These calculated values have been blurred a little, so none is exact

monoclinic Ga₂O₃, Si substitutional on Ga adjacent to a Ga monovacancy
functional: approximate DFT-HSE06
remark: the host may rearrange around Si_Ga–v_Ga(+1); Si_Ga–v_Ga can rearrange into a lower defect; v_Ga can rearrange into a lower defect
binding energy (energy released on pairing) for Si(Ga)⁺ + V(Ga)⁰ → (Si(Ga)-V(Ga))⁺: 0.98 eV

AlAs [F-43m, No. 216], Be interstitial migration, zinc-blende, +2 charge state
functional: approximate DFT-r2SCAN
migration energy (Em) for three-dimensional transport: 1.17 eV

diamond (C), substitutional Ge adjacent to substitutional Mg
functional: approximate DFT-HSE06
binding energy (energy released on pairing) for Ge(C)⁰ + Mg(C)⁰ → (Ge(C)-Mg(C))⁰: 3.15 eV

beta-Si₃N₄ [P6₃/m, No. 176], Ge substitutional on Si adjacent to a Mg substitutional on Si
functional: approximate DFT-HSE06
remark: the host may rearrange around Ge_Si–Mg_Si(+1)
(+/0) defect level above the top of the valence band: 0.33 eV

rhombohedral LaAlO₃, Ca substitutional on La adjacent to a Ca substitutional on La
functional: approximate DFT-HSE06
(-/2-) defect level above the top of the valence band: 0.32 eV

CoSi₂ [Fm-3m, No. 225], Mg–vacancy pair moving on the Co sublattice, fluorite-type
functional: approximate DFT-r2SCAN
migration energy (Em) for three-dimensional transport: 3.16 eV

zinc-blende SiGe [F-43m], vacancy of Ge next to a vacancy of Ge, an ordered alloy
functional: approximate DFT-HSE06
remark: v_Ge–v_Ge(+1) can rearrange into a lower defect; v_Ge–v_Ge(0) can rearrange into a lower defect; at or just beyond a band edge in HSE06
(+/0) defect level below the bottom of the conduction band: 1.38 eV

YOF [R-3m, No. 166], Co interstitial migration, rhombohedral, +1 charge state, unpaired electrons: 2
functional: approximate DFT-r2SCAN
remark: In r2SCAN the search met a form with two or more host atoms on other elements' sites, 1.6 eV under the path's top
migration barrier in the (0 0 1) plane: 2.08 eV

zinc-blende GaAs [F-43m, No. 216], As on the Ga site adjacent to an In substitutional on Ga
functional: approximate DFT-HSE06
(+/0) defect level above the top of the valence band: 1.14 eV

SiC [P6₃mc, No. 186], Ga interstitial migration, 4H, +1 charge state
functional: approximate DFT-HSE06
migration barrier in the (0 0 1) plane: 1.48 eV

zircon-type HfSiO₄, Al substitutional on Si adjacent to Si on the Hf site
functional: approximate DFT-HSE06
remark: Al_Si–Si_Hf can rearrange into a lower defect
binding energy (energy released on pairing) for Al(Si)⁰ + Si(Hf)⁰ → (Al(Si)-Si(Hf))⁰: 0.99 eV

alpha-quartz SiO₂, Hf substitutional on Si adjacent to a Hf substitutional on Si
functional: approximate DFT-HSE06
(0/-) defect level below the bottom of the conduction band: 0.4 eV

Rh [Fm-3m, No. 225], F interstitial migration, fcc
functional: approximate DFT-r2SCAN
migration energy (Em) for three-dimensional transport: 1.46 eV

monoclinic HfO2 [P21/c], S on O's site next to W on Hf's site
functional: approximate DFT-HSE06
remark: a level of S_O–W_Hf may be missing
(+/0) defect level above the top of the valence band: 3.44 eV

cubic Y2O3 [Ia-3], Hf on Y's site next to a vacancy of O
functional: approximate DFT-HSE06
(0/-) defect level above the top of the valence band: 5.26 eV

bixbyite In₂O₃, Hf substitutional on In adjacent to a Mg substitutional on In
functional: approximate DFT-HSE06
(+/0) defect level above the top of the valence band: 0.63 eV

alpha-GaN, S substitutional on N adjacent to a H interstitial defect
functional: approximate DFT-HSE06
binding energy (energy released on pairing) for Fermi energy at mid-gap: -0.27 eV

diamond cubic Si, substitutional Al adjacent to a Si interstitial
functional: approximate DFT-HSE06
remark: Al_Si–Si_i(+2) has rearranged away from the named sites; Al_Si–Si_i(+1) has rearranged away from the named sites
(2+/+) defect level above the top of the valence band: 0.28 eV

θ-Al₂O₃ [C2/m, No. 12], oxygen divacancy
functional: approximate DFT-HSE06
(2+/0) defect level above the top of the valence band: 3.25 eV

anatase TiO₂ [I4₁/amd, No. 141], Y substitutional on Ti adjacent to an Y substitutional on Ti
functional: approximate DFT-HSE06
remark: the host may rearrange around Y_Ti–Y_Ti(+2); the host may rearrange around Y_Ti–Y_Ti(+1)
(2+/+) defect level above the top of the valence band: 0.63 eV

HfZrO4 [Pc], Mg on Hf's site next to a vacancy of O, an ordered alloy
functional: approximate DFT-HSE06
remark: the host may rearrange around Mg_Hf(0)
binding energy (energy released on pairing) for neutral pair from neutral constituents: 6.56 eV

ZnSe [F-43m], La migration by the interstitial mechanism, zinc-blende, charge +3
functional: approximate DFT-r2SCAN
migration energy (Em) for three-dimensional transport: 1.01 eV

hexagonal GeO₂, F substitutional on O adjacent to an O monovacancy
functional: approximate DFT-HSE06
binding energy (energy released on pairing) for Fermi energy at mid-gap: 0.05 eV

3C-GaP, Ga monovacancy adjacent to a H interstitial defect
functional: approximate DFT-HSE06
(-/2-) defect level below the bottom of the conduction band: 2.03 eV